Surrogate-model predictions

Calculations on a PtSn$_{2}$(111) (Fm$\bar{3}$m)/ZrGe$_{2}$(010) (Cmcm) stack with ML-r2SCAN+rVV10 yield an interfacial work of separation of 1.84 J/m2.